Machine-learning estimates, not calculations

formula	functional	remark	work of separation [J/m²]
PtSn$_{2}$(110) (Fm$\bar{3}$m)/Sr$_{3}$BiN(110) (Pm$\bar{3}$m)	ML-estimated r²SCAN+rVV10	this method failed a lab check: work of separation	0.9
ruthenium aluminide (110) (Pm$\bar{3}$m)/silver(111) (Fm$\bar{3}$m)	ML-estimated r²SCAN+rVV10	-	2.71
Fm-3m LaSb(100) on P63/mmc AuSn(10-11)	ML-estimated r²SCAN+rVV10	-	1.28
P-4m2 CdZnTe2(100) [zincblende (110)] on Pm-3m PbTiO3(110)	ML-estimated r²SCAN+rVV10	-	0.56
iron palladium (001) (P4/mmm)/chromium dioxide (101) (P4$_{2}$/mnm)	ML-estimated r²SCAN+rVV10	-	3.36
P42/mnm RuO2(100) on I4/mmm TiGa3(112)	ML-estimated r²SCAN+rVV10	-	3
V$_{3}$B$_{4}$(112) (Immm)/titanium aluminum carbide 312 (0001) (P6$_{3}$/mmc)	ML-estimated r²SCAN+rVV10	-	5.06
Fd-3m MgCu2(111) on Pnma PdSi(101)	ML-estimated r²SCAN+rVV10	-	2.8
C2/m NbAs2(001) on P42/m PdS(110)	ML-estimated r²SCAN+rVV10	this method failed a lab check: work of separation	2.56
lanthanum monoselenide (100) (Fm$\bar{3}$m)/yttrium sesquicarbide (100) (I$\bar{4}$3d)	ML-estimated r²SCAN+rVV10	-	1.29
cerium(111) on titanium carbide (110)	ML-estimated r²SCAN+rVV10	this method has passed no lab check, and failed one on pairs that react	4.06
gallium oxide (100) (C2/m)/osmium diphosphide (101) (Pnnm)	ML-estimated r²SCAN+rVV10	-	0.7
YbHg(100) (Pm$\bar{3}$m)/strontium tungstate (101) (I4$_{1}$/a)	ML-estimated r²SCAN+rVV10	this method failed a lab check: work of separation	1.19
trivanadium silicide (100) (Pm$\bar{3}$n)/cadmium metaarsenate (10$\bar{1}$2) (P$\bar{3}$1m)	ML-estimated r²SCAN+rVV10	this method failed a lab check: work of separation	3.83
barium zincate (01$\bar{1}$2) (P3$_{1}$21)/actinium oxychloride (001) (P4/nmm)	ML-estimated r²SCAN+rVV10	-	0.94
scandium phosphate (110) (I4$_{1}$/amd)/yttrium scandate (110) (Pnma)	ML-estimated r²SCAN+rVV10	-	1.26
Ta$_{4}$AlC$_{3}$(0001) (P6$_{3}$/mmc)/SrPd$_{5}$(10$\bar{1}$0) (P6/mmm)	ML-estimated r²SCAN+rVV10	-	4.66
zinc germanium nitride (010) (Pna2$_{1}$)/lanthanum tantalate (001) (P2$_{1}$/c)	ML-estimated r²SCAN+rVV10	-	0.97
BaNbO$_{3}$(100) (Pm$\bar{3}$m)/SrHg(111) (Pm$\bar{3}$m)	ML-estimated r²SCAN+rVV10	-	1.36
Zr$_{5}$Si$_{3}$(0001) (P6$_{3}$/mcm)/platinum silicide (101) (Pnma)	ML-estimated r²SCAN+rVV10	-	3.62
PdCoO$_{2}$(01$\bar{1}$2) (R$\bar{3}$m)/sodium bromide (100) (Fm$\bar{3}$m)	ML-estimated r²SCAN+rVV10	this method failed a lab check: work of separation	0.52
lanthanum(111) on yttrium orthovanadate (110)	ML-estimated r²SCAN+rVV10	this method failed a lab check: a work of adhesion's change between two substrates	1.53
P6/mmm NbAu2(11-20) on Fm-3m LaMg3(100)	ML-estimated r²SCAN+rVV10	-	2.65
ruthenium(0001) (P6$_{3}$/mmc)/lead(100) (Fm$\bar{3}$m)	ML-estimated r²SCAN+rVV10	-	2.33